Formula	Symmetry	Theory	me* [m0]
FrTl(SeS4)2	P-3	ML-r²SCAN	0.60
Ti3Zn2Cu2S2O16	P21/c	ML-r²SCAN	14.8
GaAlS3	R-3	ML-r²SCAN	0.46
Na2(BH4)(NH2)	R-3	ML-r²SCAN	0.69
CsAgHfF6	P-31c	ML-r²SCAN	0.67
ordered LiBaAs0.5Sb0.5	P-6m2	ML-r²SCAN+rVV10	0.46
Cs2PbCoO4	I-4	ML-r²SCAN+U	0.46
C11H21O2P	P1	ML-r²SCAN+rVV10	4.2
K2FeUO6	Fm-3m	ML-r²SCAN+U	5.3
NaBe2B5S10	P3	ML-r²SCAN+rVV10, without spin-orbit coupling, over all directions	0.73
NH4V3O8	P21/m	ML-r²SCAN+rVV10	3.0
SrH2	Pnma	ML-r²SCAN	0.74